Estimates, from a fitted model

# ML-estimated Debye temperature [K]; ML-estimated formation enthalpy [eV/atom]; ML-estimated average volume per atom [Å³]
SiAs₅C₂ | 230 0.37 21.0
Na₂.₄K₀.₆WClO₄ [P4/nmm] | 270 -2.25 17.64
Al₁.₀₁Co₀.₃₄₆₅Ge₀.₁₄₈₅Ni₀.₄₉₅ | 520 -0.56 12.97
SmOs₂ | 230 -0.21 18.29
Zr₀.₅₈Pt₀.₂₁₆P₀.₁₄₄S₂ | 240 -1.18 22.8
YCoAsS | 340 -1.28 18.02
ZrFeBi [F-43m] | 270 -0.33 20.1
NbNi2N | 380 -0.57 10.91
NaCaBi | 210 -0.80 31.0
YAsS | 370 -1.72 20.4
Mg₂Pd₃ | 300 -0.62 15.36
Al0.96Co1.04 | 620 -0.56 11.73
CaSiSe₃ | 240 -1.26 25.8
Sr₃MgCo₆GeP₈ | 410 -0.79 16.80
Ge4Te9 | 160 -0.11 31.6
La(ZnRh)2 | 230 -0.56 18.37